| Compound | Symmetry | Theory | Remark | Result |
|---|---|---|---|---|
| glassy Ge0.19Sb0.12Te0.23Se0.46 | - | ML-r2SCAN+rVV10 | a learned potential made the glass | ρ 4.85 g/cm³ |
| amorphous Si69Ta22Al9 oxynitride with 20% N | - | ML-HSE | a learned potential made the glass | predicted bandgap with tail states 3.68 eV |
| Tl5Fe8S10 | I4/m, tetragonal | ML-r²SCAN | - | E_form -0.53 eV atom⁻¹ |
| TbAsSe3 | R3m, rhombohedral | ML-rev-vdW-DF2 | - | E_form -0.95 eV atom⁻¹ |